Learned estimates of DFT results for possibly hypothetical materials:

When MgTiNi4Mo3O16 (Pbcn) is calculated with ML-r2SCANh (remark: without LO-TO splitting), the highest optical phonon frequency at Γ is 990 cm-1.

We ran ML-PBEsol+U on Ag3P2O7 (Imma) (remark: without LO-TO splitting) and found that its highest optical phonon frequency at Γ is 1117 cm-1.

When MgTi$_2$(SiO$_4$)$_2$(OH)$_2$ (P2$_1$/c, no. 14) is calculated with ML-r2SCAN+U (remark: without LO-TO splitting), the highest optical phonon frequency at Γ is 3774 cm-1.

When CaBe$_3$O$_4$ (Ama2, no. 40) is calculated with ML-HSE (remark: without LO-TO splitting), the highest optical phonon frequency at Γ is 1002 cm-1.

We ran ML-r²SCAN on BaCr$_2$O$_4$ (Fmm2, no. 42) (remark: without LO-TO splitting) and found that its highest optical phonon frequency at Γ is 684 cm-1.

We ran ML-r²SCAN on Nb$_2$Hf$_2$InSb (I$\bar{4}$2d, no. 122) (remark: without LO-TO splitting) and found that its highest optical phonon frequency at Γ is 219 cm-1.

When Li3SbSe3S (I-42m) is calculated with ML-r²SCAN (remark: without LO-TO splitting), the highest optical phonon frequency at Γ is 384 cm-1.

We ran ML-r2SCAN+U on NiTcO$_3$ (R$\bar{3}$, no. 148) (remark: without LO-TO splitting) and found that its highest optical phonon frequency at Γ is 679 cm-1.

When Tm$_6$Sc$_2$Te$_3$S$_9$ (C2/m, no. 12) is calculated with ML-r2SCAN+rVV10 (remark: without LO-TO splitting), the highest optical phonon frequency at Γ is 350 cm-1.

When GeSi$_2$N$_4$ (R3, no. 146) is calculated with ML-r2SCANh (remark: without LO-TO splitting), the highest optical phonon frequency at Γ is 1050 cm-1.

We ran ML-r²SCAN on Ga2TaNb3O12 (Cmm2) (remark: without LO-TO splitting) and found that its highest optical phonon frequency at Γ is 832 cm-1.

We ran ML-r2SCAN+U on Cu$_3$Cr$_4$(PO$_4$)$_6$ (Cmmm, no. 65) (remark: without LO-TO splitting) and found that its highest optical phonon frequency at Γ is 1188 cm-1.